Estimates for ideal, clean interfaces

- C2/c PrNbO4(22-1) on Fd-3m Bi2Sn2O7(110): ML-estimated r2SCAN+rVV10 work of separation W$_{sep}$ 1.06 J/m^2
- R-3m Y2C(0001) on R-3c TeO3(01-12): ML-estimated r2SCAN+rVV10 (remark: this method failed a lab check: work of separation) work of separation W$_{sep}$ 7.42 J/m^2
- Pnma Nb2C(201) on P6/mmm TaB2(10-11): ML-estimated r2SCAN+rVV10 work of separation W$_{sep}$ 3.64 J/m^2
- B$_{13}$C$_{2}$(01-15)/ilmenite-type calcium stannate (01-12) interface: ML-estimated r2SCAN+rVV10 (remark: this method failed a lab check: work of separation) work of separation W$_{sep}$ 2.49 J/m^2
- Pm-3m SrTiO3(110) on R3c BiFeO3(11-20): ML-estimated r2SCAN+rVV10 work of separation W$_{sep}$ 2.97 J/m^2
- pentamolybdenum trisilicide (101)/Hf$_{3}$Si$_{2}$(110) interface: ML-estimated r2SCAN+rVV10 work of separation W$_{sep}$ 4.84 J/m^2
- zinc oxide (10-10)/bismuth niobate (110) interface: ML-estimated r2SCAN+rVV10 work of separation W$_{sep}$ 1.17 J/m^2
- Co$_{2}$MnSn(100)/Sb$_{2}$Te$_{2}$Se(0001) interface: ML-estimated r2SCAN+rVV10 (remark: this method failed a lab check: work of separation) work of separation W$_{sep}$ 1.78 J/m^2
- lanthanum dihydride (110)/lanthanum ferrite (100) interface: ML-estimated r2SCAN+rVV10 (remark: this method failed a lab check: work of separation) work of separation W$_{sep}$ 1.52 J/m^2
- Cmce CoGe2(201) on R-3c LaCuO3(10-14): ML-estimated r2SCAN+rVV10 work of separation W$_{sep}$ 2.09 J/m^2
- Cs$_{2}$PtC$_{2}$(10-10)/SiGe(110) interface: ML-estimated r2SCAN+rVV10 work of separation W$_{sep}$ 0.49 J/m^2
- Ti$_{2}$InN(0001)/LaRh$_{2}$(100) interface: ML-estimated r2SCAN+rVV10 work of separation W$_{sep}$ 4.14 J/m^2
- V$_{3}$B$_{4}$(001)/rhodium(111) interface: ML-estimated r2SCAN+rVV10 work of separation W$_{sep}$ 5.47 J/m^2
- sodium(110)/lithium fluoride (001) interface: ML-estimated r2SCAN+rVV10 (remark: this method failed a lab check: a work of adhesion's change between two substrates) work of separation W$_{sep}$ 0.21 J/m^2
- titanium digermanide (111)/LiRhO$_{2}$(10-14) interface: ML-estimated r2SCAN+rVV10 (remark: this method failed a lab check: work of separation) work of separation W$_{sep}$ 1.67 J/m^2
- bismuth(01-12)/trigonal silica(10-10) interface: ML-estimated r2SCAN+rVV10 (remark: this method failed a lab check: work of separation) work of separation W$_{sep}$ 1.25 J/m^2